Approximate values: calculated results with some random noise added.

The approximate DFT-HSE06 migration barrier (in all three dimensions) for Cu hopping between interstitial positions in cubic Y2O3 (#206, bixbyite, +1 charge state) (remark: The test that the top is a first-order saddle didn't settle) is about 1.0 eV.
The table lists the approximate DFT-HSE06 migration barrier (along [1 0 1]) for Mn migration by the interstitial mechanism in HfO2 (P21/c, monoclinic, charge +2, unpaired electrons: 3) (remark: If the spin changes on the way, to 5 unpaired electrons, the barrier in r2SCAN could be as low as 2.97 eV; If the spin changes on the way, to 5 unpaired electrons, the barrier in HSE06 could be as low as 2.69 eV) as about 3.88 eV.
Density functional theory with approximate DFT-r2SCAN puts the migration barrier (in all three dimensions) for migration of the Fe_Ga–V_Ga pair in cubic GaAs (#216, zinc-blende, -3 charge state, unpaired electrons: 5) at about 2.0 eV.
In approximate DFT-r2SCAN, the migration barrier (in all three dimensions) associated with migration of the La_B–V_B pair in cubic BN (#216, zinc-blende, -3 charge state) is about 5.34 eV.
[approximate DFT-HSE06] The migration barrier (in all three dimensions) for Ni hopping between interstitial positions in cubic Cu2O (#224, cuprite, +1 charge state, unpaired electrons: 1) is about 0.25 eV.
Turning to Ni hopping between interstitial positions in cubic Sc2O3 (#206, bixbyite, +2 charge state, unpaired electrons: 2), the approximate DFT-HSE06 migration barrier (in all three dimensions) amounts to about 2.2 eV.
Based on approximate DFT-r2SCAN, the migration barrier (in all three dimensions) for Au hopping between interstitial positions in cubic Sc2O3 (#206, bixbyite, +1 charge state) is estimated at about 1.04 eV.
At the approximate DFT-HSE06 level, the migration barrier (in all three dimensions) for migration of the C_O–V_O pair in cubic Y2O3 (#206, bixbyite, neutral) is 2.50 eV.
Next is P hopping between interstitial positions in monoclinic Ga2O3 (#12, β-phase, +5 charge state) (remark: In r2SCAN a form with the displaced host atom further from the guest, or the host further rearranged, lies up to 0.2 eV below the lowest compact form), where approximate DFT-HSE06 puts the migration barrier (along [0 1 0]) at about 1.94 eV.
The approximate DFT-HSE06 migration barrier (in all three dimensions) for migration of the Cu_Zn–V_Zn pair in cubic ZnTe (#216, zinc-blende, -2 charge state, unpaired electrons: 1) (remark: At the lowest form or the saddle a carrier is only weakly bound, and spreads over much of the supercell) is 1.11 eV.
Going by approximate DFT-r2SCAN, the migration barrier (in all three dimensions) for Ge hopping between interstitial positions in cubic Y3Al5O12 (#230, garnet, +4 charge state) (remark: r2SCAN's barrier changed by -0.59 eV from the smaller supercell to the larger, so it may not be converged in the cell's size; In r2SCAN a form with the displaced host atom further from the guest, or the host further rearranged, lies up to 0.6 eV below the lowest compact form) should be about 1.11 eV.
For the migration barrier (within the (0 0 1) plane) of migration of the Ti_Y–V_Y pair in rhombohedral YOF (#166, rhombohedral, -2 charge state) (remark: In r2SCAN the search met a form with two or more host atoms on other elements' sites, 2.3 eV under the path's top; The lowest form's or the saddle's largest moves, in the smaller cell and then in HSE06, add up to over 0.8 Å, so HSE06's value is less sure), approximate DFT-r2SCAN yields 3.3 eV.
Estimated migration barrier (within the (0 0 1) plane) for migration of the Mg_La–V_La pair in trigonal La2O3 (#164, hexagonal, -4 charge state) (remark: The guest and the vacancy have formal charges of one sign, so they may repel, and be kept together only by the definition) (approximate DFT-HSE06): 2.02 eV.
In approximate DFT-r2SCAN, the migration barrier (in all three dimensions) associated with Sb migration by the interstitial mechanism in Y3Al5O12 (Ia-3d, garnet, charge +5) (remark: In r2SCAN a form with the displaced host atom further from the guest, or the host further rearranged, lies up to 0.6 eV below the lowest compact form) is about 2.18 eV.
